Properties predicted by machine learning (not calculations)

[ML-r2SCAN+rVV10] Pmmn Ag3Sn(001) on P63/mmc MoTe2(0001) (remark: this method failed a lab check): separation work = 0.51 J/m^2
[ML-r2SCAN+rVV10] Sr4As2O(001) with a scandium nitride (100) overlayer (remark: this method failed a lab check): separation work = 0.69 J/m^2
[ML-r2SCAN+rVV10] Ba3As2O8(01-12) with a strontium sulfide (100) overlayer (remark: this method failed a lab check): separation work = 0.59 J/m^2
[ML-r2SCAN+rVV10] P63/mmc Nb2GaC(10-10) on Fd-3m NdPt2(111) (remark: this method failed a lab check): separation work = 2.80 J/m^2